Neural-network predictions for possibly hypothetical materials.

With ML-r²SCAN, we obtain for NdV3Ni15 (P2_1/m, no. 11) a plasmonic quality −ε1/ε2 at 633 nm of 0.15. With ML-r²SCAN, we obtain for ScCo6Ge6 (P6/mmm, no. 191) a mean interband ε2 from 800 to 2500 nm of 35.2. With ML-HSE06 with spin–orbit coupling, we obtain for Zn0.9375Mg0.0625Se/Al0.4375Ga0.5625As on Ge(110) a predicted second layer's gap of 1.92 eV. With ML-r²SCAN, we obtain for Ca2HoSbMn4O12 (Pm, no. 6) (remark: 4f moments left out) a size of the spin polarisation at Fermi level of 99.7 %.